# ML estimates

1. Ca4Ti3O10 (I4/mmm): ML-r2SCAN clamped-ion permittivity ε∞ computed with the r2SCAN functional 5.10
2. AgSbBr4 (C2/c): ML-r2SCAN and r2SCAN+rVV10 ε∞ 5.01
3. AgMgGaF6 (P-31c): ML-r2SCAN ε∞ 2.20
4. Ca6LaSm8O22 (C2/c): ML-r2SCAN0 ε∞ 3.78
5. BaAl2Sb2O7 (Aem2): ML-HSE06 ε∞ 3.25
6. CsScVBr6 (P312): ML-r2SCAN+U+rVV10 and HSE06 ε∞ 3.03
7. Sr2MnHfO6 (R-3m): ML-r2SCAN+U and HSE06 ε∞ 4.68
8. RbSrBr3 (Pnma): ML-HSE06 ε∞ 2.67
9. dicalcium silicate (P21/m): ML-r2SCAN ε∞ 2.88
10. Sc6MnSe10 (R-3m): ML-HSE06 ε∞ 7.69
11. K2Ni3F8 (P21/c): ML-HSE06 ε∞ 2.10
12. KNi2CoO6 (Cmcm): ML-HSE06, on the structure from r2SCAN ε∞ 5.59
13. Cu2CdSiPo4 (I-42m): ML-HSE06 ε∞ 12.9
14. Ga3AsS3 (Pc): ML-HSE06 ε∞ 6.30
15. barium pyrovanadate (P-1): ML-r2SCAN ε∞ 3.44
16. Ba2SnTe3 (P213): ML-HSE06, on the structure from r2SCAN+rVV10 ε∞ (HSE06) 7.15
17. SrLaVSeO6 (P21): ML-HSE06, on the structure from r2SCAN+U ε∞ 4.50
18. NaCaAt3 (R3c): ML-HSE06 ε∞ 3.89
19. Ag3Bi4AuO8 (Cm): ML-HSE06 ε∞ 5.77
20. ordered Cd0.5Zn0.5S (Amm2): ML-r2SCANh ε∞ 5.13
21. Pt3Y3Ge2TaO14 (P21): ML-r2SCAN ε∞ 5.20
22. Ti2NbO5 (Pc): ML-r2SCAN+U ε∞ 8.6
23. SrLaTiNbO4N2 (P21): ML-HSE06 ε∞ 6.33
24. RbNd2CuS4 (Cmcm): ML-r2SCAN ε∞ 5.92
25. Ba2MgSi10Sn2H4 (Pnma): ML-r2SCAN ε∞ 10.1
26. K3Be2Cr2MoF16 (I4/m): ML-r2SCAN+U and HSE06 ε∞ 2.10
27. CaY2Se4 (Pnma): ML-r2SCAN clamped-ion permittivity ε∞ computed with the r2SCAN functional 6.31
28. Sm2Mg2ZnPt2O10 (C2/c): ML-HSE06 ε∞ 4.54
29. K2Cd(SeO4)2·2H2O (P-1): ML-r2SCAN clamped-ion permittivity ε∞ computed with the r2SCAN functional 2.59
30. strontium arsenide (R-3c): ML-r2SCAN ε∞ 6.70
31. rubidium lead bromide (Pnma): ML-r2SCAN and r2SCAN+rVV10 ε∞ 3.86
32. TlNdF6 (R-3): ML-HSE06 ε∞ 2.31